Estimated by a model fitted to DFT

Formula; Symmetry; Case; Theory; Result
wurtzite GaN; -; C atom at an interstitial site beside a Li_Ga substitution; surrogate HSE06; binding energy (Fermi level at mid-gap) 3.16 eV
diamond cubic Si; Fd-3m; Ag_Si-Li_i complex; surrogate HSE06; stabilization energy of the pair in Ag_Si(-2) + Li_i(+1) → Ag_Si–Li_i(-1) 1.2 eV
C-type Sc2O3; -; Si on Sc's site next to Sr on Sc's site; ML-HSE06; Fermi-level-dependent binding energy at the conduction band's bottom 0.08 eV
zinc-blende GaP; F-43m; F replacing a P atom next to a Si atom occupying a Ga site; surrogate HSE06; binding energy for F_P(+2) + Si_Ga(+1) → F_P–Si_Ga(+3) -0.52 eV
bixbyite In2O3; -; C_O-Li_In complex; surrogate HSE06; association energy for C_O(+6) + Li_In(-2) → C_O–Li_In(+4) 5.24 eV
α-quartz SiO2; -; O_i defect adjacent to one Re atom in place of a host Si atom; estimated HSE06; pair binding energy at total charge -2 1.27 eV
cubic InP; F-43m; Ge on In's site next to Ti on In's site; surrogate HSE06; pair binding energy for a Fermi level at the valence band's top -0.29 eV
monoclinic ZrO2; -; Sn-on-Zr substitution with one Se atom in place of a host O atom as its nearest neighbour; ML-HSE06; pair binding energy at total charge -2 0.45 eV
β-Si3N4; -; first-neighbour pair formed by the Zr-on-Si substitution and a single S atom replacing N; estimated HSE06; binding energy at E_F = mid-gap 0.17 eV
HfZrO4; Pc; Be on Hf's site next to Re on Hf's site, an ordered alloy; ML-estimated HSE06; binding energy (positive if they attract) (between neutral defects) 4.88 eV
InGaZnO4; P2/m; Li on In's site next to Ti on In's site, an ordered alloy; ML-HSE06; binding energy (positive if they attract) (Li_In(0) + Ti_In(+1) → Li_In–Ti_In(+1)) 0.25 eV
α-Al2O3; -; tantalum substituting for aluminum next to a copper atom at an interstitial site; ML-predicted HSE06; binding energy (positive if they attract) (Ta_Al(+2) + Cu_i(+2) → Ta_Al–Cu_i(+4)) -1.32 eV